* Mg3Ga2B2Pt (Cm): ML-r²SCAN resistivity ρ at 300 K 19.1 uOhm cm
* Mg2TiN2 (Cmmm): ML-r²SCAN resistivity ρ at 300 K 18.5 uOhm cm
* Hf3W (Immm): ML-PBEsol + spin-orbit coupling resistivity ρ at 300 K 42.1 uOhm cm
* Pt2ZrSn4 (R-3m): ML-PBEsol + spin-orbit coupling resistivity ρ at 300 K 26.8 uOhm cm
* Sc6GeS4 (Cmcm): ML-r²SCAN resistivity ρ at 300 K 106 uOhm cm
* UGe (Cmcm): ML-r²SCAN resistivity ρ at 300 K 77 uOhm cm
* SrNi2As2 (I4/mmm): ML-r²SCAN resistivity ρ at 300 K 39.2 uOhm cm
* MgNiSn (F-43m): ML-r²SCAN resistivity ρ at 300 K 7.0 uOhm cm